Approximate values from a learned model (not calculations)

| crystal | space group | case | functional | remark | result |
|---|---|---|---|---|---|
| LaGeBi₂O₅ | P321 | - | ML-r2SCAN | - | minimum lattice thermal conductivity 0.608 W m⁻¹ K⁻¹ |
| Tb₃RuTe₂ | C2/m | - | ML-HSE06 | 4f moments left out | magnetic moment 0.000 μB per atom |
| ordered Zr₀.₅Ti₁.₅Ta₀.₅Nb₄.₅Rh | P4/mmm | - | ML-r2SCAN | - | λ_dip (reflectance) 422 nm |
| SrHf₅Ge₄ | P3₁21 | - | ML-r2SCAN | - | mean imaginary part of the interband dielectric function from 800 to 2500 nm 25.3 |
| Pt3Sn(111) on ZrN(110) (rock salt structure) | - | - | ML-r2SCAN+rVV10 | this method failed a lab check | Young's contact angle 12 deg |
| Sc₂V₅Fe₃Mo₂ | Imm2 | - | ML-r2SCAN | - | spectral reflectance R(λ) at 633 nm 60.0 % |
| SnGe₃PdO₄ | C2 | - | ML-r2SCAN | - | r2SCAN-calculated gap in the absence of spin-orbit effects 1.33 eV |
| GaTiSbO₆ | P1̄ | at 300 K | ML-r2SCAN | - | frequency below which phonons contribute 50% of κL 81.7 cm⁻¹ |
| CaLa₂YSc₂Al₆ | P4/mmm | - | ML-r2SCAN | - | reflectance at the dip 56.1 % |
| ordered Zr₀.₇₅Ti₀.₂₅O₂ | I4̄2m | hydrogen interstitial (Hᵢ) | ML-r2SCAN, against HSE06's band edges | - | depth of the deepest CTL from the closest band edge 1.07 eV |
| Ba₂AlAtO₆ | Fm3̄m | - | ML-r2SCAN + SOC | - | conduction-electron spin splitting 0.0 meV |
| Mn4GePb2O8 | F-43m | - | ML-r2SCAN | - | E_coh per atom 4.69 eV atom⁻¹ |